Machine-learning estimates, not calculations

hexagonal WC(10-10)/NaTl-type LiGa(110) interface; ML-estimated r²SCAN+rVV10; work of separation 2.47 J/m²
rhombohedral B13C2(0001)/cubic ZrRh3(111) interface; ML-estimated r²SCAN+rVV10; work of separation 5.57 J/m²